| crystal | functional | remark | Schottky barrier height for electrons [eV] |
|---|---|---|---|
| PdCoO2 (01-12) contact to TiO2 (100) [P4_2/mnm] | ML-r2SCAN+rVV10 with HSE06 band edges | this method failed a lab check | 0.60 |
| TiAl (001) contact to ε-GaSe (0001) | ML-r2SCAN+rVV10 with HSE06 band edges | this method failed a lab check | 1.28 |
| Zr (10-10) contact to Mg4Ta2O9 (0001) | ML-r2SCAN+rVV10 with HSE06 band edges | this method failed a lab check | 1.07 |
| Ti9Se2 (100) contact to Ga2AsP (100) [zincblende (110)], fit 2 | ML-r2SCAN+rVV10 with HSE06 band edges | this method failed a lab check | 0.96 |
| PtIn2 (111) contact to NaBr (100) | ML-r2SCAN+rVV10 with HSE06 band edges | this method failed a lab check | 2.10 |
| Fm-3m Ag(110) on R-3m KPrO2(0001) | ML-r2SCAN+rVV10 with HSE06 band edges | this method failed a lab check; 4f levels left out | 4.39 |
| TiAl (110) contact to KBr (100) | ML-r2SCAN+rVV10 with HSE06 band edges | this method failed a lab check | 1.31 |
| Fm-3m TaC(100) on I4/mmm Ba4As2O(110) | ML-r2SCAN+rVV10 with HSE06 band edges | this method failed a lab check | 0.80 |
| Fm-3m Al(100) on Pnma ThS2(001), fit 4 | ML-r2SCAN+rVV10 with HSE06 band edges | this method failed a lab check | 0.14 |
| Cu (110) contact to ThSiO4 (110) | ML-r2SCAN+rVV10 with HSE06 band edges | this method failed a lab check | 2.26 |
| Ta (110) contact to AgGaSe2 (110) | ML-r2SCAN+rVV10 with HSE06 band edges | this method failed a lab check | -0.09 |
| BaAg2 (112) contact to Sc2S3 (010) [Pbcn] | ML-r2SCAN+rVV10 with HSE06 band edges | this method failed a lab check | 0.34 |
| Cmcm NiB(010) on Pmn21 Cu2ZnSiS4(010) | ML-r2SCAN+rVV10 with HSE06 band edges | this method failed a lab check | 1.65 |
| MoP (10-11) contact to BPO4 (100) | ML-r2SCAN+rVV10 with HSE06 band edges | this method failed a lab check | 2.73 |
| Cu (100) contact to InAs (100) | ML-r2SCAN+rVV10 with HSE06 band edges | this method failed a lab check | -0.10 |
| I4/mcm Ir3Si(001) on P-3m1 Ge2As2Te5(0001) | ML-r2SCAN+rVV10 with HSE06 band edges | this method failed a lab check | 0.11 |